Predictions of a model fitted to DFT for materials that may not exist

ML-r²SCAN run on AsNbO5 (C2, #5) finished: ε(0) = 16
ML-r²SCAN run on Sr4Zr3GeO12 (P2/c), Sr and Zr on each other's sites, charge: 0 finished: energy required to interchange two atoms on nearby lattice sites = 3.0 eV
ML-r²SCAN run on Ba2Ge3O8 (P21/c) finished: ε(0) = 9
ML-r²SCAN run on (101)-oriented AlRh2V surface (P4/mmm, #123) finished: WF = 4.4 eV
ML-r²SCAN run on (001)-oriented La6MgZn2 surface (Immm, #71) finished: surface formation energy = 0.8 J/m2
ML-r2SCAN with hybrid band edges run on a-InO1.29N0.14 on GaAs (remark: a learned potential made the glass; this method failed a lab check) finished: conduction band discontinuity ΔE_c (positive if higher in In1O1.29N0.14) = -1.3 eV
ML-HSE06 + SOC run on AlP0.1875As0.8125–Ge0.75Si0.25 heterointerface, (110) orientation, at the in-plane lattice constant of GaAs (remark: this method failed a lab check) finished: conduction band discontinuity ΔE_c (positive if higher in Si0.25Ge0.75) = 0.0 eV
ML-r2SCAN+D3 run on amorphous As42Si7Se51 (remark: a learned potential made the glass) finished: estimated band gap E_g excluding band-tail states = 1.7 eV
ML-r²SCAN run on La3Al2Tl3NiSn2Pd5 (P4mm) finished: estimated band gap = 0.0 eV
ML-r2SCAN+rVV10 run on GeN2Br2 (C2/m), (001) surface finished: ionisation energy = 6.3 eV
ML-r2SCAN+U run on Co2Na5O5 (C2/c, #15) finished: effective mass of holes = 13 mₑ
ML-r²SCAN run on Al2GaY8 (C2/m, #12) finished: enthalpy of formation = -0.3 eV per atom